Estimated by a model fitted to DFT

We ran estimated r2SCAN+rVV10 on Pm-3m AuZn(110) on I4/mmm Sm2O2Te(103) (remark: this method failed a lab check: work of separation) and found that its work of separation is 0.98 J/m².
We ran estimated r2SCAN+rVV10 on P63/mmc Zr3Al3C5(0001) on I4/mmm Sr3Ti2O7(001) (remark: this method failed a lab check: work of separation) and found that its work of separation is 1.5 J/m².
We ran estimated r2SCAN+rVV10 on tetragonal TiAl (001) deposited on hexagonal Ti₃Al (202̄1) and found that its work of separation is 4.43 J/m².
We ran estimated r2SCAN+rVV10 on Fm-3m Co2FeAl(111) on P63/mmc Ru(0001) and found that its work of separation is 4.7 J/m².